Calculated results with some random noise added

Compound & Space group & System & Theory & Result \\
\hline
4H-SiC & P63mc & complex of one Cl atom in place of a host C atom and a vacant C site at nearest-neighbour separation & approximate HSE06 & reaction energy gain for Cl_C(+3) + v_C(0) → Cl_C–v_C(+3) 1.46 eV \\
bixbyite In2O3 & - & nearest-neighbour pair of one Zn atom in place of a host In atom and a single Zr atom replacing In & approximate HSE06 & binding energy (Fermi level at the conduction band's bottom) 0.36 eV \\